According to ML-r2SCAN+rVV10 with HSE06 band edges, Pnma NiSi(111) on I-42d CuBS2(103) (remark: this method failed a lab check) has an electron Schottky barrier of 1.51 eV.
At the ML-r2SCAN+rVV10 with HSE06 band edges level, WC(10-10) on MgB₄(100) (remark: this method failed a lab check) shows an electron Schottky barrier of 1.00 eV.
At the ML-r2SCAN+rVV10 with HSE06 band edges level, TiSi₂(111) [Fddd] on CaF₂(111) (remark: this method failed a lab check) shows an electron Schottky barrier of 3.42 eV.
At the ML-r2SCAN+rVV10 with HSE06 band edges level, P63/mmc PdTe(10-11) on Pbam PbZrO3(001) (remark: this method failed a lab check) shows an electron Schottky barrier of 1.87 eV.